Se13H8Br2FNO (P-1) was studied in ML-r2SCAN+rVV10, where its electron effective mass equals 1.57 electron masses.